Surrogate-model predictions

[ML-r²SCAN+rVV10] Fm-3m Co2MnSn(100) on Pm-3m KZnF3(100) (remark: this method failed a lab check: work of separation): work of separation = 1.64 J/m²
[ML-r²SCAN+rVV10] NdGa2(10-12) [P6/mmm] on Ta2C(01-11) [P-3m1]: work of separation = 2.64 J/m²
[ML-r²SCAN+rVV10] LaAlO3(10−10) covered by Al(111) (remark: this method failed a lab check: a work of adhesion's change between two substrates): work of separation = 1.05 J/m²
[ML-r²SCAN+rVV10] Pd(001) on Ti-ended Ti5Si3(10−11) (Mn5Si3 structure) (remark: this method has passed no lab check, and failed one on pairs that react): work of separation = 4.96 J/m²
[ML-r²SCAN+rVV10] Ni3Sn4(100) [C2/m] on LiBr(110) [Fm-3m] (remark: this method failed a lab check: work of separation): work of separation = 0.98 J/m²
[ML-r²SCAN+rVV10] Mo3B2(100) [P4/mbm] on SrSn(010) [Cmcm]: work of separation = 1.84 J/m²
[ML-r²SCAN+rVV10] Fd-3m ScNi2(111) on I41/amd Sn(110): work of separation = 2.73 J/m²
[ML-r²SCAN+rVV10] Os(0001) [P6_3/mmc] on YScO3(110) [Pnma] (remark: this method failed a lab check: work of separation): work of separation = 1.68 J/m²
[ML-r²SCAN+rVV10] P-62m Pt2Ge(11-21) on P63/mmc K3As(10-10) (remark: this method failed a lab check: work of separation): work of separation = 1.1 J/m²
[ML-r²SCAN+rVV10] WN(10-10) [P-6m2] on CeO2(110) [Fm-3m] (remark: this method failed a lab check: work of separation): work of separation = 0.71 J/m²
[ML-r²SCAN+rVV10] TiRu(110) [Pm-3m] on CdSe(0001)A [P6_3mc] (remark: this method failed a lab check: work of separation): work of separation = 1.93 J/m²
[ML-r²SCAN+rVV10] MoC(11-20) [P-6m2] on LaCuO3(10-14) [R-3c]: work of separation = 3.79 J/m²